SrSnTeS (P41212, #92)
functional: ML-HSE06
clamped-ion dielectric permittivity ε(∞): 10.6